These calculated values have been blurred a little, so none is exact

We ran approximate HSE06 on Y on Ge's site in quartz-type GeO2 (remark: Y_Ge can rearrange into a lower defect; the host may rearrange around Y_Ge(+1)) and found that its +1/0 ionization level above the VBM is 0.83 eV. When interstitial H in HfZrO4 (Pc) (an ordered alloy) is calculated with approximate HSE06, the ε(+1/-1) − E_V is 4.17 eV. When the nearest-neighbour pair of the Sc_Hf substitutional defect and Y on the Hf sublattice in monoclinic HfO2 is calculated with approximate HSE06, the transition level above valence band (0/-2) is 1.13 eV. We ran approximate HSE06 on one N atom in place of a host O atom in the first coordination shell of Y at a site normally held by Al in corundum (Al2O3) (remark: N_O–Y_Al(+4) may not be converged; the host may rearrange around N_O–Y_Al(+3); the host may rearrange around N_O–Y_Al(+4)) and found that its +4/+3 charge-state transition energy above the VBM is 0.33 eV.